Al2InAs3 in Cc, temp. 300 K by ML-r2SCAN+rVV10 → median group velocity of heat-carrying phonons 2.62 km s⁻¹
RuMgGeO4 in P321, temp. 300 K by ML-r2SCAN+U → median group velocity of heat-carrying phonons 3.77 km s⁻¹
PbRb6KF11 in I4/m, temp. 300 K by ML-r2SCAN → median group velocity of heat-carrying phonons 1.71 km s⁻¹
ZnBeSe2 in I-42d, temp. 300 K by ML-r2SCAN → median group velocity of heat-carrying phonons 2.58 km s⁻¹
Li2TiSiTe4 in Fmm2, at 300 K by ML-r2SCAN → median group velocity of heat-carrying phonons 1.72 km s⁻¹
Mg3Hf3La2N8 in P-1, temp. 300 K by ML-r2SCAN → median group velocity of heat-carrying phonons 3.05 km s⁻¹
AcTm2Si3Hg3O12 in Cc, temp. 300 K by ML-r2SCAN → median group velocity of heat-carrying phonons 1.92 km s⁻¹
ordered MgGeAs1.5P0.5 in C2, temp. 300 K by ML-r2SCAN → median group velocity of heat-carrying phonons 2.63 km s⁻¹
GeSiON2 in P2_1, temp. 300 K by ML-r2SCAN → median group velocity of heat-carrying phonons 4.33 km s⁻¹
Zn3MnNa4H4S4O20 in P1, temp. 300 K by ML-r2SCAN+U → median group velocity of heat-carrying phonons 2.50 km s⁻¹
AlW4Se10 in R3m, at 300 K by ML-r2SCAN+rVV10 → median group velocity of heat-carrying phonons 2.40 km s⁻¹
GaSr3P3 in Cmce, temp. 300 K by ML-r2SCAN+rVV10 → median group velocity of heat-carrying phonons 2.56 km s⁻¹
Sc2SiO4CN2 in P2_1/c, temp. 300 K by ML-r2SCAN → median group velocity of heat-carrying phonons 3.67 km s⁻¹
MgNi4CoO8 in P21/c, at 300 K by ML-r2SCAN+U → median group velocity of heat-carrying phonons 4.03 km s⁻¹
ErYBi2O6 in P2_1/c, temp. 300 K by ML-r2SCAN → median group velocity of heat-carrying phonons 2.10 km s⁻¹
TiGd2O5 in Cmcm, temp. 300 K by ML-r2SCAN → median group velocity of heat-carrying phonons 2.82 km s⁻¹
LiHf(CO3)(OH) in P-1, temp. 300 K by ML-r2SCAN → median group velocity of heat-carrying phonons 2.72 km s⁻¹
PtInGd3S7 in P321, temp. 300 K by ML-r2SCAN → median group velocity of heat-carrying phonons 1.91 km s⁻¹
HgCuKGeS4 in I-4, temp. 300 K by ML-r2SCAN → median group velocity of heat-carrying phonons 1.71 km s⁻¹
LaCr2F6 in C2, at 300 K by ML-r2SCAN+U → median group velocity of heat-carrying phonons 2.10 km s⁻¹
FeCoLi3S4 in Cm, temp. 300 K by ML-r2SCAN → median group velocity of heat-carrying phonons 2.52 km s⁻¹
CrNa2F4 in P2_1/c, temp. 300 K by ML-r2SCAN+U → median group velocity of heat-carrying phonons 2.47 km s⁻¹
CdCu2TeSe4 in Pmn2_1, temp. 300 K by ML-r2SCAN → median group velocity of heat-carrying phonons 1.61 km s⁻¹
RbPN2 in I-42d, temp. 300 K by ML-r2SCAN → median group velocity of heat-carrying phonons 3.52 km s⁻¹